KSc(SO4)2 (P-3m1)
functional: ML-r²SCAN shifted to the HSE06 gap
ideal solar cell efficiency for a 0.5 μm thick absorber with direct absorption only: 0.0 %